Calculated results with some random noise added

α-SnO (P4/nmm), H_i-H_i complex / approximate HSE / binding energy (positive if they attract) (H_i(+1) + H_i(+1) + 2 e⁻ → H_i–H_i(0)): 1.37 eV
3C-SiC (F-43m), P_Si-Va_Si complex / approximate HSE (remark: P_Si–v_Si can rearrange into a lower defect; v_Si can rearrange into a lower defect) / binding energy (positive if they attract) (Fermi level at the conduction band's bottom): 0.87 eV
cubic GaAs, Ga_As-S_As complex / approximate HSE / binding energy (positive if they attract) (Ga_As(-1) + S_As(+1) → Ga_As–S_As(0)): 0.54 eV
zinc-blende InP (F-43m), N on P's site next to S on P's site / approximate HSE / binding energy (positive if they attract) (Fermi level at the conduction band's bottom): -0.34 eV
wurtzite AlN (P63mc), Va_Al-H_i complex / approximate HSE (remark: v_Al can rearrange into a lower defect) / binding energy (positive if they attract) (Fermi level at the valence band's top): 1.51 eV
monoclinic ZrO2 (P21/c), Ge on Zr's site next to a vacancy of O / approximate HSE / binding energy (positive if they attract) (Ge_Zr(0) + v_O(+2) → Ge_Zr–v_O(+2)): 0.53 eV
c-In2O3, N_O-F_i complex / approximate HSE (remark: N_O–F_i can rearrange into a lower defect; F_i can rearrange into a lower defect) / binding energy (positive if they attract) (Fermi level at the conduction band's bottom): -0.42 eV
m-HfO2, N_O-Si_Hf complex / approximate HSE / binding energy (positive if they attract) (N_O(+2) + Si_Hf(0) → N_O–Si_Hf(+2)): 1.98 eV
wurtzite GaN, Be_Ga-Mg_Ga complex / approximate HSE / binding energy (positive if they attract) (between neutral defects): 0.26 eV
α-quartz SiO2 (P3221), F on O's site next to a vacancy of O / approximate HSE / binding energy (positive if they attract) (F_O(-1) + v_O(0) → F_O–v_O(-1)): 0.24 eV
c-Si, B_Si-Pt_Si complex / approximate HSE / binding energy (positive if they attract) (between neutral defects): 0.6 eV
sinoite (Si2N2O), Va_O-H_i complex / approximate HSE (remark: the atom fills the vacancy) / binding energy (positive if they attract) (between neutral defects): 1.7 eV
2H-WS2 (P63/mmc), C on S's site next to Nb on W's site / approximate HSE / binding energy (positive if they attract) (Fermi level at the conduction band's bottom): -0.61 eV
beta-Si3N4, Ge_Si-H_i complex / approximate HSE / binding energy (positive if they attract) (between neutral defects): 0.12 eV
diamond-cubic Ge (Fd-3m), As_Ge-Sb_Ge complex / approximate HSE / binding energy (positive if they attract) (As_Ge(+1) + Sb_Ge(+1) + 2 e⁻ → As_Ge–Sb_Ge(0)): -0.01 eV
rhombohedral perovskite LaAlO3, F_O-Va_O complex / approximate HSE / binding energy (positive if they attract) (Fermi level at the conduction band's bottom): 0.11 eV
alpha-Al2O3 (R-3c), La on Al's site next to Mg on Al's site / approximate HSE / binding energy (positive if they attract) (between neutral defects): 1.03 eV
2H-MoS2, Cl_S-Va_Mo complex / approximate HSE (remark: Cl_S–v_Mo(-3) may not be converged; v_Mo(-3) may not be converged) / binding energy (positive if they attract) (Cl_S(0) + v_Mo(-3) → Cl_S–v_Mo(-3)): 2.14 eV
InGaZnO4 (P2/m), W_In-Va_Zn complex, ordered mixed crystal / approximate HSE (remark: W_In(+3) may not be converged) / binding energy (positive if they attract) (W_In(+3) + v_Zn(-1) → W_In–v_Zn(+2)): 1.26 eV
cubic diamond (C), Sn_C-Va_C complex / approximate HSE / binding energy (positive if they attract) (Sn_C(0) + v_C(-2) → Sn_C–v_C(-2)): 11.35 eV
wurtzite ZnO, Ag_Zn-S_O complex / approximate HSE / binding energy (positive if they attract) (Fermi level at mid-gap): 0.31 eV
A-La2O3, Al_La-F_O complex / approximate HSE / binding energy (positive if they attract) (Al_La(0) + F_O(+1) → Al_La–F_O(+1)): 0.55 eV
h-BN (P63/mmc), C on B's site next to C on B's site / approximate HSE / binding energy (positive if they attract) (C_B(0) + C_B(+1) → C_B–C_B(+1)): 0.44 eV
beta-Ga2O3, Mg_Ga-Sn_Ga complex / approximate HSE / binding energy (positive if they attract) (Mg_Ga(-1) + Sn_Ga(+1) → Mg_Ga–Sn_Ga(0)): 0.75 eV
HfZrO4 (Pc), Al_Zr-Si_Hf complex, ordered mixed crystal / approximate HSE (remark: the host may rearrange around Al_Zr–Si_Hf(+1)) / binding energy (positive if they attract) (Al_Zr(0) + Si_Hf(+1) → Al_Zr–Si_Hf(+1)): 0.73 eV
zinc-blende SiGe, P_Si-O_i complex, ordered mixed crystal / approximate HSE (remark: P_Si–O_i(+1) can rearrange into a lower defect; P_Si(+1) can rearrange into a lower defect) / binding energy (positive if they attract) (between neutral defects): 0.42 eV
cubic Y2O3 (Ia-3), Zr on Y's site next to interstitial H / approximate HSE / binding energy (positive if they attract) (Zr_Y(+1) + H_i(+1) → Zr_Y–H_i(+2)): 0.03 eV
zircon-type HfSiO4, Al_Si-N_O complex / approximate HSE (remark: the host may rearrange around Al_Si–N_O(+2)) / binding energy (positive if they attract) (Al_Si(0) + N_O(+2) → Al_Si–N_O(+2)): 3.2 eV
α-quartz GeO2 (P3121), interstitial H next to interstitial H / approximate HSE / binding energy (positive if they attract) (between neutral defects): 2.88 eV